1. SrMg2N2(0001) surface (#164): ML-DFT-r2SCAN ionisation energy 3.27 eV
2. Nb2NiGe2 (#12): ML-DFT-r2SCAN modulus of elasticity in shear 92 GPa